# Neural-network predictions for materials that may not exist (not first-principles results)

[ML-r2SCAN+U and HSE06] BaSr2Mn2Ge4O14 [#5]: effective e_33 along the optimum direction = 0.54 C/m²